BaLu$_2$Se$_4$ in Cmcm | ML-r²SCAN | effective mass (holes) 0.76 mₑ
Co(0001) contact to 1L BiOCl | ML-r2SCAN+rVV10 with HSE06 band edges (remark: this method failed a lab check) | barrier height Φ$_{Bn}$ -0.31 eV